Estimated by a model fitted to DFT

With ML-r2SCAN, we obtain for Be interstitial [0] in SiGe, ordered as zinc blende (the real alloy is random) an activation energy for migration of 0.71 eV.

Calculations on Br migration by the interstitial mechanism in In2O3 in Ia-3 (bixbyite, charge +3) with surrogate HSE06 yield a migration barrier of 1.55 eV.

Calculations on La migration by the interstitial mechanism in SiC in P63mc (4H, charge +1) with estimated r2SCAN yield a migration barrier of 2.28 eV.

Calculations on vacancy-mediated F_O (V_O partner) in charge state +3 in SrTiO3 (tetragonal) with surrogate r2SCAN yield a migration barrier of 0.88 eV.